Surrogate-model predictions

According to ML-r2SCAN+rVV10, Nb5B6(010) [Cmmm] on a Na2Se(110) [Fm-3m] substrate (remark: this method failed a lab check: work of separation) has a separation work of 1.2 J m⁻². According to ML-r2SCAN+rVV10, MoO2(10-1) [P21/c] on an AgCoO2(0001) [P63/mmc] substrate (remark: this method failed a lab check: work of separation) has a separation work of 1.3 J m⁻². At the ML-r2SCAN+rVV10 level, MoO2(001) [P42/mnm] on a Po(100) [Pm-3m] substrate shows a separation work of 1 J m⁻². At the ML-r2SCAN+rVV10 level, Nb2B3(010) [Cmcm] on a Ti(10-10) [P63/mmc] substrate shows a separation work of 4.4 J m⁻².